Estimates, from a fitted model

compound | ML-estimated shear sound velocity [m/s]
Ti2AlC0.2N0.8: 5282